Estimated by a model fitted to DFT

{"compound": "rhombohedral LaAlO3", "system": "Hf on Al's site next to interstitial Be", "method": "ML-HSE06", "remark": "shallow levels aren't counted", "transition level above valence band (+3/+1) [eV]": 4.36}
{"compound": "wurtzite AlN", "system": "Mn on Al's site next to interstitial O", "method": "ML-estimated HSE06", "remark": "shallow levels aren't counted", "thermodynamic charge transition level (-2/-3) from the valence band [eV]": 4.11}
{"compound": "alpha-Al2O3", "space_group": "R-3c", "system": "Sc_Al-Sn_Al complex", "method": "surrogate HSE06", "remark": "shallow levels aren't counted", "-1/-2 level, VBM-referenced [eV]": 7.84}
{"compound": "4H-SiC", "space_group": "P63mc", "system": "Sc occupying one Si site adjacent to the Ni_i defect", "method": "ML-estimated HSE06", "remark": "shallow levels aren't counted", "transition level above valence band (+1/0) [eV]": 0.69}
{"compound": "beta-Si3N4", "space_group": "P63/m", "system": "substitutional P on the Si site immediately neighbouring substitutional Sr on the Si site", "method": "ML-HSE06", "remark": "shallow levels aren't counted", "ε(-1/-3) − E_V [eV]": 4.9}
{"compound": "Hf0.5Zr0.5O2 in hafnia's polar orthorhombic form, with Hf and Zr in alternate (001) planes", "system": "Hf on the O sublattice and Ge substituting for Zr on neighbouring sites", "method": "ML-HSE06", "remark": "shallow levels aren't counted", "position of the 0/-2 level above the VBM [eV]": 4.35}
{"compound": "monoclinic HfO2", "system": "extra, interstitial O atom beside a Hf vacancy", "method": "ML-HSE06", "remark": "shallow levels aren't counted", "(-2/-4) level measured from the valence band maximum [eV]": 2.47}
{"compound": "HfSiO4", "space_group": "I41/amd", "system": "substitutional F on the O site and the Na_Si substitutional defect side by side", "method": "ML-HSE06", "remark": "shallow levels aren't counted", "E(+1/0) − E_VBM [eV]": 1.23}
{"compound": "h-BN", "space_group": "P63/mmc", "system": "C in place of one B atom paired with Ge in place of one B atom", "method": "ML-predicted HSE06", "remark": "shallow levels aren't counted", "ε(+1/0) above the valence band maximum [eV]": 2.23}
{"compound": "wurtzite GaN", "space_group": "P63mc", "system": "As on the Ga site next to W on the Ga site", "method": "ML-HSE06", "remark": "shallow levels aren't counted", "transition level above valence band (+1/0) [eV]": 2.83}
{"compound": "germanium", "system": "complex of interstitial H and Pt at a site normally held by Ge at nearest-neighbour separation", "method": "surrogate HSE06", "remark": "shallow levels aren't counted", "ε(0/-1) − E_V [eV]": 0.28}
{"compound": "anatase TiO2", "space_group": "I41/amd", "system": "first-neighbour pair formed by one H atom in an interstitial position and the Sc_Ti substitutional defect", "method": "ML-predicted HSE06", "remark": "shallow levels aren't counted", "(+1/0) level measured from the valence band maximum [eV]": 0.75}